Output of a DFT surrogate for possibly hypothetical materials.

We ran ML-r2SCAN+rVV10 on trigonal CaCrTeO6 in No. 163 and found that its second-order elastic constant C11 is 268 GPa.

We ran ML-r²SCAN on tetragonal Ca2Ir3CuSn4 in No. 115 and found that its second-order elastic constant C11 is 123 GPa.

When orthorhombic Bi2SiSe4 in No. 26 is calculated with ML-r²SCAN, the second-order elastic constant C11 is 61 GPa.

When trigonal Cu2TeMo3S7 in No. 143 is calculated with ML-r²SCAN, the second-order elastic constant C11 is 174 GPa.